Estimates from a network trained on simulations for known or invented materials (not simulated directly):

With ML-r2SCAN, we obtain for Sr6IrAg (space group I4/mmm) a volume of 40.7 Å³/atom.
With ML-HSE06, we obtain for CsLa₄ScO₈ (space group Cmmm) a volume of 17.6 Å³/atom.
Calculations on Cs₂SeS₄ (space group C2/m) with ML-r²SCAN+rVV10 yield a volume of 31.7 Å³/atom.
Calculations on Cu6ThO8 (space group Fm-3m) with ML-r2SCAN yield a volume of 12.9 Å³/atom.